Machine-learning estimates, not calculations

Pm-3m SrTl(110) on Fddd SrN6(001); ML-r²SCAN+rVV10 (remark: this method failed a lab check: work of separation); work of separation W_sep: 0.8 J/m^2
cubic ZrO₂ (110) covered by rhombohedral CdCN₂ (011̄2); ML-r²SCAN+rVV10; work of separation W_sep: 1.7 J/m^2
orthorhombic Ti₃B₄ (001) covered by tetragonal TiH₂ (112); ML-r²SCAN+rVV10; work of separation W_sep: 3.5 J/m^2
LaPO₄ (001) with a Ni (111) overlayer; ML-r²SCAN+rVV10 (remark: this method failed a lab check: a work of adhesion's change between two substrates); work of separation W_sep: 0.9 J/m^2
orthorhombic AlInN₂ (110) [wurtzite (10-10)] covered by orthorhombic NiGe (001); ML-r²SCAN+rVV10 (remark: this method failed a lab check: work of separation); work of separation W_sep: 2.6 J/m^2
tetragonal BaWO₄ (101) covered by orthorhombic Ba₂ZnBi₂ (011); ML-r²SCAN+rVV10; work of separation W_sep: 0.7 J/m^2
rhombohedral Sb₂TeSe₂ (0001) covered by hexagonal Sc₅Ge₃ (0001); ML-r²SCAN+rVV10 (remark: this method failed a lab check: work of separation); work of separation W_sep: 2 J/m^2
Pnnm RuP2(010) on R-3c NaNO3(0001); ML-r²SCAN+rVV10; work of separation W_sep: 1.3 J/m^2
rhombohedral NaN₃ (011̄2) covered by cubic LaH₂ (111); ML-r²SCAN+rVV10 (remark: this method failed a lab check: work of separation); work of separation W_sep: 0.6 J/m^2
Im-3m Cs(110) on P63mc CdS(10-10); ML-r²SCAN+rVV10 (remark: this method failed a lab check: work of separation); work of separation W_sep: 0.6 J/m^2
I-42d AgAlS2(110) on Fm-3m CdF2(111); ML-r²SCAN+rVV10; work of separation W_sep: 1 J/m^2
hexagonal Ru₇B₃ (101̄0) covered by hexagonal ScB₂ (101̄1); ML-r²SCAN+rVV10; work of separation W_sep: 4.3 J/m^2
orthorhombic AlGaN₂ (010) [wurtzite (10-10)] covered by tetragonal Ta₂Ni (101); ML-r²SCAN+rVV10 (remark: this method failed a lab check: work of separation); work of separation W_sep: 3.1 J/m^2
tetragonal Ta₃B₂ (110) covered by hexagonal Sm (0001); ML-r²SCAN+rVV10; work of separation W_sep: 3.7 J/m^2
cubic Pd (111) covered by hexagonal LaZn₅ (0001); ML-r²SCAN+rVV10; work of separation W_sep: 4.1 J/m^2
cubic HoHg (100) covered by orthorhombic CoGe₂ (110); ML-r²SCAN+rVV10; work of separation W_sep: 3.3 J/m^2